Surrogate-model predictions

formula & symmetry & system & theory & result \\
\hline
ZrO2 & P21/c & Al migration by the interstitial mechanism, monoclinic, charge -1 & ML-predicted r2SCAN & migration barrier 2.2 eV \\
ZrSiO4 & I41/amd & interstitial Sc, q = +1, zircon-type & estimated r2SCAN & migration enthalpy 0.28 eV \\